According to ML-r²SCAN+rVV10 with HSE06 band edges, a V₅Si₃ (110) [I4/mcm] contact on Si₃Ge (112) [P4̄m2] [diamond structure (110)] (remark: this method failed a lab check) has an electron Schottky barrier of 0.44 eV.
According to ML-r²SCAN+rVV10 with HSE06 band edges, a SrGa₄ (101) [I4/mmm] contact on WS₂ (0001) [P6₃/mmc] (remark: this method failed a lab check) has an electron Schottky barrier of 0.44 eV.
At the ML-r²SCAN+rVV10 with HSE06 band edges level, a NiSi₂ (111) [Fm3̄m] contact on AgTaF₆ (001) [P4₂/mcm] (remark: this method failed a lab check) shows an electron Schottky barrier of 1.87 eV.
At the ML-r²SCAN+rVV10 with HSE06 band edges level, an YSi₂ (101̄0) [P6/mmm] contact on SiGe (110) [F4̄3m] (remark: this method failed a lab check) shows an electron Schottky barrier of 0.69 eV.
According to ML-r²SCAN+rVV10 with HSE06 band edges, an AuZn (100) [Pm3̄m] contact on TlBr (110) [Pm3̄m], coincidence cell 3 (remark: this method failed a lab check) has an electron Schottky barrier of 0.06 eV.
According to ML-r²SCAN+rVV10 with HSE06 band edges, a Nb (110) [Im3̄m] contact on ScAlN₂ (100) [Pmc2₁] [wurtzite (11-20)] (remark: this method failed a lab check) has an electron Schottky barrier of 1.49 eV.
At the ML-r²SCAN+rVV10 with HSE06 band edges level, a Ga (001) [Cmce] contact on MoS₂ (0001) [R3m] (remark: this method failed a lab check) shows an electron Schottky barrier of 0.40 eV.
At the ML-r²SCAN+rVV10 with HSE06 band edges level, I41/amd MoB(001) on Fd-3m C(100) (remark: this method failed a lab check) shows an electron Schottky barrier of 4.16 eV.
According to ML-r²SCAN+rVV10 with HSE06 band edges, a CuSe₂ (101) [Pnnm] contact on Bi₄Si₃O₁₂ (100) [I4̄3d] (remark: this method failed a lab check) has an electron Schottky barrier of 2.33 eV.
At the ML-r²SCAN+rVV10 with HSE06 band edges level, Pm-3m SrTl(110) on F-43m BeS(110) (remark: this method failed a lab check) shows an electron Schottky barrier of 1.17 eV.
At the ML-r²SCAN+rVV10 with HSE06 band edges level, C2/m Ni3Sn4(100) on Fm-3m Li2Te(111) (remark: this method failed a lab check) shows an electron Schottky barrier of 1.32 eV.
According to ML-r²SCAN+rVV10 with HSE06 band edges, Pm-3m SrMg(110) on P-3m1 SrMg2Sb2(0001) (remark: this method failed a lab check) has an electron Schottky barrier of 0.36 eV.
At the ML-r²SCAN+rVV10 with HSE06 band edges level, a MoN (101̄0) [P6₃mc] contact on CaCd₂P₂ (0001) [P3̄m1] (remark: this method failed a lab check) shows an electron Schottky barrier of 0.72 eV.
At the ML-r²SCAN+rVV10 with HSE06 band edges level, a NiB (010) [Cmcm] contact on Lu₂Si₂O₇ (110) [C2/m] (remark: this method failed a lab check) shows an electron Schottky barrier of 2.79 eV.
At the ML-r²SCAN+rVV10 with HSE06 band edges level, a Cu₂GeTe₃ (121) [Imm2] contact on Li₂O (111) [Fm3̄m] (remark: this method failed a lab check) shows an electron Schottky barrier of 4.84 eV.
At the ML-r²SCAN+rVV10 with HSE06 band edges level, Cmcm YGe(001) on Cmce BaB2Se6(001) (remark: this method failed a lab check) shows an electron Schottky barrier of 0.88 eV.